Cs2Te2 (Immm, #71) / ML-HSE06 hybrid DFT / ε_inf 3.87
C13H20Cl2N2Ru (Cc, #9) / ML-r2SCAN and r2SCAN+rVV10 / ε_inf 2.95
ordered Hg0.125Cd1.875BeO3 (P1, #1) / ML-r2SCAN meta-GGA / optical dielectric constant calculated with r2SCAN 4.53
HgK2O2 (P43212, #96) / ML-r2SCAN meta-GGA / optical dielectric constant calculated with r2SCAN 3.12